These calculated values have been blurred a little, so none is exact.

According to approximate hybrid DFT (HSE06), the metastable transition level below conduction band (-1/-2) for the Si_{Al}–Zr_{Al} center in alpha-Al₂O₃ equals 0.90 eV.
Method: approximate PBE0; property: transition level above valence band (-1/-3); structure: the Sr_{Hf}–Y_{Hf} center in monoclinic ordered Hf₀.₅Zr₀.₅O₂ (Pc, chemically ordered alloy); value: about 1.7 eV.
For the a-Ti₀.₆₂(Si,Ge)0.38/Si₀.₅Ge₀.₅ junction (sample 4) with one Ge atom of the amorphous film (site 6, next to 7 Ti and 2 Si) replaced by Se, the segregation energy from the bulk at the approximate HSE06 + spin-orbit coupling level of theory is about -1.8 eV.
The short answer is that the approximate hybrid DFT (HSE06) metastable transition level below conduction band (0/-1) for the F_{O}–O_{N} center in sinoite (Si₂N₂O) is 0.39 eV.
The free energy of segregation to grain boundaries obtained with approximate DFT (r2SCAN) for N solute in W at 400 K is -2.87 eV.
The segregation energy (from the interior of Si0.5Ge0.5) that approximate DFT (r2SCAN) assigns to the Na interstitial at the interface between Si₀.₅Ge₀.₅ and the Si(111) substrate (impurity sheet density 1.95×10¹⁴ cm⁻²) (remark: the alloy is an ordered stand-in) is about -0.05 eV.
Estimated segregation energy per defect for a Σ17(223) boundary in iridium decorated with H in interstitial void 2, C in interstitial void 3, N in place of the loosely packed atom and P in place of the tightly packed atom (approximate r2SCAN (VASP, on a learned potential's structure, cutoff ev: 450, mesh ang: 32)): -1.30 eV.
For W interstitial migration in GaN (q=+3, unpaired electrons: 1), the migration barrier (within the (0 0 1) plane) at the approximate hybrid DFT (HSE06) level of theory is 1.00 eV.
System: Si₂N₂O(110) (Cmc2₁) covered by YB₁₂(110) (Fm-3m) (remark: this method failed a lab check: a barrier's change between two metals on one substrate); functional: approximate r2SCAN+rVV10 with HSE06 band edges; hole barrier: 3.54 eV.
The predicted binding energy (positive if they attract) (Fermi level at the conduction band's bottom) for the F_{O}–Hf_{Zr} center in monoclinic ZrO₂, using approximate hybrid DFT (HSE06), is -0.05 eV.
The approximate r2SCAN+rVV10 with HSE06 band edges number for the conduction offset (film less substrate) of Pnma LaScO3(100) on F-43m YNiSb(110) is about 1.77 eV.
Our approximate hybrid DFT (HSE06) estimate of the binding energy (positive if they attract) (Ga_Zr(-1) + Sc_Zr(-1) → Ga_Zr–Sc_Zr(-2)) for Ga on Zr's site next to Sc on Zr's site in monoclinic ZrO2 (P21/c) is about -0.1 eV.
We consider a-Ti₀.₅₀Si₀.₅₀/Si (wide contact sample 6, dopant: Al_Si, plane 2, site 3, NN: 4 Si), for which the approximate r2SCAN (VASP, relaxed) segregation energy from the bulk is -0.94 eV.
Checked the approximate DFT (r2SCAN) transition level above valence band (-1/-2) for the Ga_{Hf}–Ta_{Hf} center in monoclinic ordered Hf₀.₅Zr₀.₅O₂ (Pc, chemically ordered alloy) and got about 4.39 eV.
Approximate r2SCAN+rVV10 with HSE06 band edges puts the electron barrier from the lower sheet into the upper for a bilayer with HfSeS on top of MoTe₂ at -0.94 eV.
For the transition level below conduction band (+2/+1) of the V_{C}–V_{C} center in 3C-SiC (F-43m), approximate hybrid DFT (HSE06) yields about 0.98 eV.
Applied to the Mg_{Zr}–Hᵢ center in monoclinic ZrO₂ (P2₁/c), approximate DFT (r2SCAN) gives the transition level above valence band (-1/-3) as 3.8 eV.
